{"formula": "TaSi₂ (101̄0) on top of NdSF (001)", "xc": "ML-r2SCAN+rVV10", "remark": "this method failed a lab check", "ideal work of separation [J/m²]": 1.43}